Rough figures, taken from calculations and perturbed at random

Y2O3 (Ia-3), interstitial Ga diffusion, bixbyite, charge +1 / approximate r2SCAN / activation energy for migration (in all three dimensions) 0.84 eV
InGaAs2 (P-4m2), interstitially diffusing Ru with charge +1, ordered zinc-blende, unpaired electrons: 1 / approximate HSE06 (remark: The search reached its limit of time before it had tried every likely hop, so a lower path is likelier than usual) / rate-limiting migration barrier (within the (0 0 1) plane) 0.47 eV
YF3 (Pnma), N atom at an interstitial site [-3], orthorhombic / approximate HSE06 (remark: r2SCAN's barrier changed by +0.31 eV from the smaller supercell to the larger, so it may not be converged in the cell's size) / migration barrier (along [0 0 1]) 1.62 eV
wurtzite ZnO, N_O-V_O pair in the +1 charge state / approximate HSE06 / energy barrier for diffusion (excluding formation) (within the (0 0 1) plane) 2.05 eV
zinc-blende ZnSe, F_int in the -1 charge state / approximate r2SCAN / migration barrier (in all three dimensions) 1.6 eV
Si (Fd-3m), 0 state of interstitially diffusing Ta, diamond-cubic, unpaired electrons: 1 / approximate HSE06 (remark: If the spin changes on the way, to 3 unpaired electrons, the barrier in r2SCAN could be as low as 2.43 eV; If the spin changes on the way, to 3 unpaired electrons, the barrier in HSE06 could be as low as 2.36 eV) / migration barrier (in all three dimensions) 2.59 eV